amorphous hafnium lutetium oxynitride (Lu/(Hf+Lu) = 0.14, N/(N+O) = 0.5) was studied in ML-DFT (r2SCAN) (remark: a learned potential made the glass), where its static dielectric constant equals 24.0.

Within ML-DFT (r2SCAN), a single Fe ↔ Ga site swap in Fe3Ga [P63/mmc] (charge: 0) is found to have a close anti-site pair energy of 1.22 eV.

KBH4 [P42/nmc] was studied in ML-DFT (r2SCAN), where its shear modulus μ equals 9.8 GPa.

amorphous Zn76Zr24 oxide was studied in ML-r2SCAN+rVV10 (remark: a learned potential made the glass), where its formation energy E_f equals -2.20 eV atom⁻¹.